{"formula": "amorphous SiO2/HfO2 interface modified by an oxide layer of 75 at.% Dy and 25 at.% Eu on a cation basis", "xc": "ML-r2SCAN", "remark": "a learned potential made the glass; this method failed a lab check; the HfO2 is largely crystalline", "gate threshold voltage shift [V]": -0.41}
{"formula": "orthorhombic Al5AgZr2", "sg": "Pbam, no. 55", "xc": "ML-r2SCAN", "modulus of elasticity in shear [GPa]": 77}
{"formula": "cubic Co23Ti6", "sg": "Fm-3m, no. 225", "xc": "ML-r2SCAN+rVV10", "modulus of elasticity in shear [GPa]": 94}
{"formula": "CsNa2AlS3", "sg": "Pnma", "xc": "ML-r2SCAN", "high-frequency dielectric constant ε∞": 3.5}
{"formula": "trigonal CoZnBa2O2Te2", "sg": "P3m1, no. 156", "xc": "ML-r2SCAN+rVV10", "estimated energy band gap [eV]": 1.2}
{"formula": "trigonal Al2GeS2", "sg": "P3m1, no. 156", "case": "neutral S monovacancy, at the S-rich extreme", "xc": "ML-r2SCAN+rVV10", "defect formation enthalpy ΔHf [eV]": 4.0}
{"formula": "rhombohedral TaSc4C3SF", "sg": "R3m, no. 160", "xc": "ML-r2SCAN", "modulus of elasticity in shear [GPa]": 108}
{"formula": "orthorhombic PuBa2N3", "sg": "Cmcm, no. 63", "xc": "ML-r2SCAN", "estimated energy band gap [eV]": 0.3}
{"formula": "cubic Li2S(111) covered by fcc Al(100)", "xc": "ML-r2SCAN+rVV10", "remark": "this method failed a lab check", "work of separation W_sep [J/m^2]": 0.4}
{"formula": "monoclinic VMgSi2B25Se2", "sg": "C2, no. 5", "xc": "ML-r2SCAN", "remark": "without LO-TO splitting", "maximum zone-center phonon frequency (no LO-TO splitting) [1/cm]": 1028}
{"formula": "amorphous Sb17Si35As14Se34", "xc": "ML-r2SCAN+D3", "remark": "a learned potential made the glass", "form. energy [eV per atom]": -0.1}
{"formula": "Pt(001) on N-ended TaN(11−21) (ε-TaN structure)", "xc": "ML-r2SCAN+rVV10", "remark": "this method failed a lab check", "work of separation W_sep [J/m^2]": 3.6}
{"formula": "monoclinic GdCs3Cl6", "sg": "P21/c, no. 14", "case": "(001) surface plane, from the bulk band edges", "xc": "ML-r2SCAN+rVV10", "valence band maximum below the vacuum level [eV]": 6.5}
{"formula": "Eu2MgNpO6", "sg": "C2/m", "xc": "ML-r2SCAN+U", "estimated energy band gap [eV]": 0.0}
{"formula": "orthorhombic Ga6Ru5", "sg": "Immm, no. 71", "xc": "ML-r2SCAN", "plasma frequency ωp [eV]": 4.0}
{"formula": "monoclinic IrSb2", "sg": "P21/c, no. 14", "case": "Sn-on-Sb substitution", "xc": "ML-r2SCAN with HSE06 band edges", "remark": "further charges may be stable", "acceptor level (0/-1) above Ev [eV]": 0.0}
{"formula": "tetragonal Ir4NdCsSi4", "sg": "P4/nmm, no. 129", "xc": "ML-r2SCAN", "remark": "4f levels left out", "estimated energy band gap [eV]": 0.0}
{"formula": "amorphous Al54Hf34Ti12 oxynitride with 30% N", "xc": "ML-r2SCAN+rVV10", "remark": "a learned potential made the glass", "E [GPa]": 164}
{"formula": "ML MoS2 supported on WSi2(110)", "xc": "ML-r2SCAN+rVV10 with HSE06 band edges", "remark": "this method failed a lab check", "Schottky barrier Φn [eV]": 0.5}
{"formula": "GaP0.125As0.875/Al0.875In0.125As heterojunction, pseudomorphic on GaAs(001)", "xc": "ML-HSE06 with spin–orbit coupling", "remark": "this method failed a lab check", "CBM of In0.125Al0.875As relative to GaAs0.875P0.125 [eV]": 0.1}
{"formula": "cubic C4H18B12", "sg": "Im-3m, no. 229", "xc": "ML-HSE06", "estimated energy band gap [eV]": 5.7}
{"formula": "YSc2La4Ga", "sg": "R-3m", "xc": "ML-r2SCAN", "modulus of elasticity in shear [GPa]": 21}
{"formula": "rhombohedral AsSbSe3", "sg": "R3m, no. 160", "case": "neutral As monovacancy, at the As-rich extreme", "xc": "ML-r2SCAN+rVV10", "defect formation enthalpy ΔHf [eV]": 0.7}
{"formula": "GaSb0.125P0.875/AlP0.1875As0.8125 heterojunction, pseudomorphic on GaAs(001)", "xc": "ML-HSE06 with spin–orbit coupling", "remark": "this method failed a lab check", "VBM of GaP0.875Sb0.125 relative to AlAs0.8125P0.1875 [eV]": 0.6}
{"formula": "PbHf0.75Sn0.25O3/Ca0.5Pb0.5HfO3 on Ba0.5Pb0.5Sn0.5Ti0.5O3(001)", "xc": "an ML model of a dielectric-dependent hybrid with spin–orbit coupling", "remark": "this method failed a lab check", "CBM of Ca0.5Pb0.5HfO3 relative to PbHf0.75Sn0.25O3 [eV]": 1.5}
{"formula": "rhombohedral Zn17Dy2", "case": "(11-23) surface plane", "xc": "ML-r2SCAN", "surface energy γ [J/m^2]": 1.3}
{"formula": "Fddd RuAl2(001) on Pnma BaH2(001)", "xc": "ML-r2SCAN+rVV10", "remark": "this method failed a lab check", "work of separation W_sep [J/m^2]": 1.3}
{"formula": "amorphous SiO2/HfO2 interface modified by an oxide layer of 75 at.% Ta and 25 at.% P on a cation basis", "xc": "ML-r2SCAN", "remark": "a learned potential made the glass; this method failed a lab check; the HfO2 is largely crystalline", "gate threshold voltage shift [V]": -0.31}
{"formula": "rhombohedral GaZn2In4Cu", "sg": "R-3m, no. 166", "xc": "ML-r2SCAN", "plasma frequency ωp [eV]": 8.2}
{"formula": "orthorhombic Pd3IrHgSn8La2", "sg": "Pmma, no. 51", "xc": "ML-r2SCAN", "plasma frequency ωp [eV]": 3.5}
{"formula": "hexagonal PtBa", "sg": "P63/mmc, no. 194", "case": "(10-10) surface plane", "xc": "ML-RPBE", "ΔE_H (RPBE) [eV]": -0.3}
{"formula": "monoclinic Sr4ON", "sg": "C2/m, no. 12", "xc": "ML-r2SCAN", "modulus of elasticity in shear [GPa]": 13}